Machine-learning estimates for possibly hypothetical materials (not first-principles results).

Ba3ScSb3 (space group No. 14) / ML-r2SCAN / band gap E_g neglecting spin-orbit coupling (r2SCAN): 1.3 eV
Tl2Se5 (space group No. 199) / ML-r2SCAN / band gap E_g neglecting spin-orbit coupling (r2SCAN): 1.1 eV
Fe8O9(OH)6 (space group No. 12) / ML-r2SCAN / band gap E_g neglecting spin-orbit coupling (r2SCAN): 1.6 eV
CsY3F10 (space group No. 225) / ML-r2SCAN / band gap E_g neglecting spin-orbit coupling (r2SCAN): 7.7 eV
Ac6TlOsO15 (space group P-1) / ML-r2SCAN / band gap E_g neglecting spin-orbit coupling (r2SCAN): 0.5 eV
Li2Ce(BO3)2 (space group R-3m) / ML-r2SCAN / band gap E_g neglecting spin-orbit coupling (r2SCAN): 1.7 eV
Cs2AgFe3F12 (space group R-3m) / ML-r2SCAN / band gap E_g neglecting spin-orbit coupling (r2SCAN): 1.5 eV
RbCaBeBr5 (space group No. 15) / ML-r2SCAN / band gap E_g neglecting spin-orbit coupling (r2SCAN): 5.2 eV